Values estimated by a neural network for real and hypothetical materials (not simulated directly).

Sn2Sb2O5 (P2/m)
functional: ML-r2SCAN+rVV10
formation energy per atom: -1.4 eV per atom

BaMn3In6AgPt7 (P1, no. 1)
functional: ML-DFT (PBEsol)
formation energy per atom: -0.3 eV per atom